Estimates, from a fitted model

Does anyone have the ML-estimated band-gap energy of Ge4O9 handy?
It's 4.72 electron volts.
Does anyone have the ML-estimated band-gap energy of BaKAs handy?
It's 1.18 electron volts.
Does anyone have the ML-estimated ion-clamped dielectric constant of K3CoF5 handy?
It's 2.13.
Does anyone have the ML-estimated static dielectric constant ε(0) of Cl2Nb6O29V6 handy?
It's 20.
Does anyone have the ML-estimated Debye temperature θ_D of Si1.25Mo5P1.75 handy?
It's 430 kelvin.
Does anyone have the ML-estimated band-gap energy of Zn3Te2MoW2O16 handy?
It's 3.56 electron volts.
Does anyone have the ML-estimated volume per atom of CsKFeC4N4 handy?
It's 20.3 Å³.
Does anyone have the ML-estimated index of refraction of EuP4IO11 handy?
It's 1.80.
Does anyone have the ML-estimated band-gap energy of Y4Mn2Cd2Te9Se handy?
It's 1.21 electron volts.
Does anyone have the ML-estimated formation energy of LaGa0.3Pd4.7 handy?
It's -0.62 eV/atom.
Does anyone have the ML-estimated volume per atom of SH2C2NO3 (Pbca) handy?
It's 10.88 Å³.
Does anyone have the ML-estimated band-gap energy of Ga6Co6H12O24 handy?
It's 3.32 electron volts.